These calculated values have been blurred a little, so none is exact

At the approximate HSE06 level, a complex of Ta occupying one Hf site and a single Mg atom replacing Hf at nearest-neighbour separation in polar orthorhombic HfO2 (space group Pca21) (remark: the host may rearrange around Mg_Hf(0)) shows a neutral binding energy of 3.61 eV.